ML-r²SCAN gives Ga in Ru at 600 K a free energy of segregation to grain boundaries of -0.53 eV.
ML-r²SCAN predicts that the Cu host with F solute at T = 450 K has a free energy of segregation to grain boundaries of -0.99 eV.
ML-r²SCAN gives the Co host with Ca solute at T = 750 K a free energy of segregation to grain boundaries of -1.47 eV.
ML-r²SCAN predicts that the Mo host with Ni solute at T = 600 K has a free energy of segregation to grain boundaries of -1.22 eV.
ML-r²SCAN gives Tl in Cu at 750 K a free energy of segregation to grain boundaries of -0.73 eV.
ML-r²SCAN predicts that the Ta host with Pd solute at T = 450 K has a free energy of segregation to grain boundaries of -0.56 eV.
ML-r²SCAN gives the Cu host with Be solute at T = 800 K a free energy of segregation to grain boundaries of -0.40 eV.
ML-r²SCAN predicts that P in Al at 700 K has a free energy of segregation to grain boundaries of -0.57 eV.
ML-r²SCAN predicts that the Cu host with O solute at T = 650 K has a free energy of segregation to grain boundaries of -0.83 eV.
ML-r²SCAN predicts that S in Ni at 500 K has a free energy of segregation to grain boundaries of -1.26 eV.
ML-r²SCAN predicts that the Ni host with In solute at T = 400 K has a free energy of segregation to grain boundaries of -0.74 eV.
ML-r²SCAN predicts that the Mo host with Sb solute at T = 900 K has a free energy of segregation to grain boundaries of -1.08 eV.
ML-r²SCAN predicts that B in W at 700 K has a free energy of segregation to grain boundaries of -3.41 eV.
ML-r²SCAN predicts that rhodium in hexagonal close-packed cobalt at 800 K has a free energy of segregation to grain boundaries of -0.18 eV.
ML-r²SCAN predicts that the Cu host with Ti solute at T = 500 K has a free energy of segregation to grain boundaries of -0.45 eV.
ML-r²SCAN gives the Al host with O solute at T = 650 K a free energy of segregation to grain boundaries of -0.31 eV.